Machine-learning estimates, not calculations

rhombohedral Sb2Te3(0001)/rhombohedral SbI3(0001) junction; ML-predicted r²SCAN+rVV10; work of separation W_sep: 0.27 J/m2
P21212 Pd7Se4(010) on Pm-3m YZn(100); ML-predicted r²SCAN+rVV10; work of separation W_sep: 3.82 J/m2